# Estimates from a network trained on simulations for known or invented materials (not first-principles results)

compound & space group & functional & lowest energy among non-FM spin configurations, referenced to FM [meV per magnetic atom] \\
\hline
iron iridium oxide (FeIr₃O₆) & #146 & ML-r2SCAN+U & -10 \\
CaCo2Ga & Pmma & ML-DFT-r2SCAN & 3 \\